According to ML-r2SCAN meta-GGA, Cu₃NbTe₂S₂ [No. 35] (at 300 K) has a median mean free path Λ of thermal energy carriers of 80 nm.